compound, functional, remark, Young's modulus [GPa]
non-crystalline AgSbS (atomic ratio Ag:Sb:S = 8:20:72), ML-r2SCAN+rVV10, a learned potential made the glass, 19.8